Throughout this document, values are a machine-learned model's estimates of what the named functional would produce, not calculations or measurements. Some random noise has been added.

The surrogate r2SCAN result for the relaxed work of separation (cost per unit area of detaching the film, with the impurity on the more favourable face) of a layer of Ir(111) on a substrate of wurtzite-type GaN(10-10) with 0.19 ML of B sandwiched between them (remark: not checked against measurements) is about 2.57 J/m2.
This section concerns the Fe(110)/Al-ended γ-LiAlO2-type LiAlO2(101) interface after the addition of 3.6e14 atoms/cm² of O (remark: this method failed a lab check: a work of adhesion's change between two substrates), whose work of separation in surrogate r2SCAN+rVV10 is 1.75 J/m2.
The entry for the interface between Ca(001) and WC-ended ζ-Fe2N-type W2C(110) containing Al at a coverage of 1.88 ML (remark: not checked against measurements) records the surrogate r2SCAN relaxed interfacial work of separation as about 1.9 J/m².
For reference, the surrogate r2SCAN+rVV10 relaxed work of separation (impurity left on the energetically preferred surface) for a film of Ag(111) on pseudobrookite-type Ta3N5(011) with a sheet density of 6.2e14 B atoms per cm² at the interface (remark: this method failed its lab check) is 1.4 J/m².
When YB6(111) (calcium hexaboride structure) coated with Ag(111), with 0.38 ML of S at the boundary (remark: this method has passed no lab check, and failed one on pairs that react) is treated with surrogate r2SCAN+rVV10, the work of separation (relaxed separated slabs minus the joined interface, per unit area, with the impurity on its preferred side) is 0.7 J/m2.
The surrogate r2SCAN result for the film-substrate work of separation (including relaxation, with the impurity remaining on the surface where it is more stable) of the CuAu(101)/TaC(001) (rock salt structure) boundary decorated with C at a dose of 5.0e14 cm^-2 (remark: not checked against measurements) is 1.4 J/m².
For the interface between Ta(110) and anti-rutile-type Ti2N(111) containing 9.3 O atoms per square nanometre (remark: this method has passed no lab check, and failed one on pairs that react), we find the surrogate r2SCAN+rVV10 work of adhesion (energy per area to part the interface into relaxed surfaces, leaving the impurity where the energy is lower) to be 2.3 J/m2.
For the relaxed work of separation of Mo(110) on N-ended Ta2N(11-21) (ε-Fe2N structure) with 2.9 atoms of C per square nanometre between them (remark: this method has passed no lab check, and failed one on pairs that react), surrogate r2SCAN+rVV10 yields 3.9 J/m2.
Using surrogate r2SCAN+rVV10, we find that the impurity-modified work of separation for an interface holding 13.6 atoms/nm² of Zr between TiAl(101) and Hf-ended SrHfO3(101) (orthorhombic perovskite structure) (remark: this method failed a lab check: a work of adhesion's change between two substrates) is about 2.07 J/m².
When fluorite-type CaF2(111) covered first with Mn at 3.9 atoms per nm² and then with Co(0001) (remark: not checked against measurements) is treated with surrogate r2SCAN, the relaxed adhesion energy (work per area to split the interface, minimized over which surface keeps the impurity) is 0.9 J/m2.
For a system consisting of Ta-ended aluminium diboride-type TaB2(0001) covered first with 1.57 ML of C and then with Bi(0001) (remark: this method has passed no lab check, and failed one on pairs that react), the surrogate r2SCAN+rVV10 film-substrate work of separation (including relaxation, with the impurity remaining on the surface where it is more stable) is 1.06 J/m2.
Surrogate r2SCAN work of adhesion (energy per area to part the interface into relaxed surfaces, leaving the impurity where the energy is lower) for Cd(0001) on lithium niobate-type LiNbO3(11-20) with 1.2e15 C atoms per square centimetre trapped beneath the film (remark: not checked against measurements): 0.4 J/m2.
In this work, the impurity-modified work of separation for TiN(001) on pseudobrookite-type Ta3N5(110) with O at a dose of 1.2e15 cm^-2 trapped beneath the film (remark: this method failed its lab check) at the surrogate r2SCAN+rVV10 level is 0.8 J/m2.
According to surrogate r2SCAN, the work of adhesion (energy per area to part the interface into relaxed surfaces, leaving the impurity where the energy is lower) for the Ni(001)/HfO2(101) (tetragonal zirconia structure) junction incorporating a sheet density of 4.5e14 C atoms per cm² (remark: not checked against measurements) equals about 0.8 J/m2.
